Estimated by a model fitted to DFT

- cubic Sc2O3 in Ia-3, Ga on O's site next to Nb on Sc's site: surrogate HSE06 (remark: shallow levels aren't counted) transition level above valence band (+3/+2) 2.38 eV
- alpha-GaN, first-neighbour pair formed by the Te_N substitutional defect and C on the N sublattice: ML-HSE06 (remark: shallow levels aren't counted) thermodynamic +2/+1 level above the valence band 0.68 eV
- monoclinic HfO2 in P21/c, single P atom replacing Hf adjacent to Mg substituting for Hf: ML-estimated HSE06 (remark: shallow levels aren't counted) E(-3/-5) − E_VBM 5.51 eV
- Hf0.5Zr0.5O2 in hafnia's polar orthorhombic form, with Hf and Zr in alternate (001) planes, phosphorus at an oxygen site paired with a W_Hf substitution: ML-HSE06 (remark: shallow levels aren't counted) transition level above valence band (+3/+1) 2.1 eV
- zinc-blende InP, single Li interstitial with the Na-on-In substitution as its nearest neighbour: estimated HSE06 (remark: shallow levels aren't counted) transition level above valence band (0/-1) 0.07 eV
- 4H-SiC, Al substituting for Si in the first coordination shell of Sc occupying one C site: ML-predicted HSE06 (remark: shallow levels aren't counted) location of ε(+2/+1) above the valence band edge 0.15 eV
- CaF2 in Fm-3m, P on Ca's site next to Si on Ca's site: surrogate HSE06 (remark: shallow levels aren't counted) position of the -3/-5 level above the VBM 9.24 eV
- wurtzite AlN in P63mc, nearest-neighbor pair of Zr substituting for Al and As at a N site: ML-HSE06 (remark: shallow levels aren't counted) transition level above valence band (0/-1) 4.97 eV